Approximate values: calculated results with some random noise added.

Modelling monolayer Bi2Se3 on VSe2 with approximate r²SCAN+rVV10, one finds that the work of adhesion W_adh for rigid separation is about 0.26 J/m2.
Approximate r²SCAN+rVV10 puts the work of adhesion W_adh for rigid separation for monolayer MoSSe (S side down) on Ti(10-10) (remark: the sheet didn't stay whole) at about 3.71 J/m2.
Going by approximate r²SCAN+rVV10, the work of adhesion W_adh for rigid separation for the In (101)/1L-PdSe2 contact should be 0.49 J/m2.
Using approximate r²SCAN, we find that the work of adhesion Wad for rigid separation for Sn on a-Al2O3 (remark: a learned potential made the glass) is about 0.3 J/m2.
The approximate r²SCAN+rVV10 work of adhesion W_adh for rigid separation for the As (01-12)/1L-ZrS3 contact is 0.07 J/m2.
Modelling the W (110)/1L-α-In2Se3 (octahedral In down) contact (remark: the sheet didn't stay whole) with approximate r²SCAN+rVV10, one finds that the work of adhesion W_adh for rigid separation is 5.02 J/m2.
Using approximate r²SCAN+rVV10, we find that the work of adhesion W_adh for rigid separation for the Pb (100)/1L-GaSe contact is about 0.12 J/m2.
We consider the NbS2/1L-GaSe contact, for which the approximate r²SCAN+rVV10 work of adhesion W_adh for rigid separation is about 0.02 J/m2.
As for monolayer PtSe2 on W(111) (remark: the sheet didn't stay whole), the work of adhesion W_adh for rigid separation with approximate r²SCAN+rVV10 comes out at about 4.10 J/m2.
When Ta3Pd on amorphous SiO2 (remark: a learned potential made the glass) is treated with approximate r²SCAN, the work of adhesion Wad for rigid separation is 1.86 J/m2.
Using approximate r²SCAN+rVV10, we find that the work of adhesion W_adh for rigid separation for monolayer WSSe (S side down) on Ti(10-11) is about 3.22 J/m2.
